A fitted model's guesses (not simulated directly).

ML-r2SCAN with HSE06 band edges gives a Nb₃Ga/InAs (001) stack (remark: this method failed a lab check) an n-type Schottky barrier of -0.37 eV. ML-r2SCAN with HSE06 band edges predicts that TaAl3 on ZnO(000-1) (remark: this method failed a lab check) has an n-type Schottky barrier of -0.24 eV. ML-r2SCAN with HSE06 band edges gives a VSi₂/β-Ga₂O₃ (2̄01) stack (remark: this method failed a lab check) an n-type Schottky barrier of -0.09 eV. ML-r2SCAN with HSE06 band edges predicts that a Gd₃Si₅/AlP (110) stack (remark: this method failed a lab check; 4f levels left out) has an n-type Schottky barrier of 0.63 eV. ML-r2SCAN with HSE06 band edges predicts that a NbAu₂/CdZnTe₂ (110) stack (remark: this method failed a lab check) has an n-type Schottky barrier of 0.66 eV. ML-r2SCAN with HSE06 band edges gives an Ir₂Si/InGaP₂ (001) stack (remark: this method failed a lab check) an n-type Schottky barrier of 0.84 eV. ML-r2SCAN with HSE06 band edges gives a MoSi₂/Ge (111) stack (remark: this method failed a lab check) an n-type Schottky barrier of 0.70 eV. ML-r2SCAN with HSE06 band edges gives a TaB₂/SiGe (001) stack (remark: this method failed a lab check) an n-type Schottky barrier of 0.67 eV. ML-r2SCAN with HSE06 band edges gives a ScAg/4H-SiC (0001) stack (remark: this method failed a lab check) an n-type Schottky barrier of 1.40 eV. ML-r2SCAN with HSE06 band edges gives a NbPt₂/AlGaN₂ (101̄0) stack (remark: this method failed a lab check) an n-type Schottky barrier of 1.96 eV. ML-r2SCAN with HSE06 band edges gives a Fe₃Si/InGaAs₂ (001) stack (remark: this method failed a lab check) an n-type Schottky barrier of -0.07 eV. ML-r2SCAN with HSE06 band edges gives an YCu₅/4H-SiC (0001) stack (remark: this method failed a lab check) an n-type Schottky barrier of 1.40 eV.